Surrogate-model predictions

Compound  Theory  Interface separation energy [J/m²]
orthorhombic Cu3Ge(001)/hexagonal NbN(10-10) interface  ML-r²SCAN+rVV10  1.46
cubic SrTl(110)/tetragonal CuAu(110) interface  ML-r²SCAN+rVV10  2.11